In₀.₁₂₅Ga₀.₈₇₅As₀.₅Sb₀.₅/AlGaSb (Al fraction 0.375) heterojunction on a (001) GaSb substrate / ML-HSE06 + SOC (remark: this method failed a lab check) / VBO (In₀.₁₂₅Ga₀.₈₇₅As₀.₅Sb₀.₅ relative to Al₀.₃₇₅Ga₀.₆₂₅Sb): 0.04 eV
orthorhombic ZrScV₂Co₂B₁₂ (space group No. 55) / ML-r²SCAN / formation energy from the elements: -0.66 eV atom⁻¹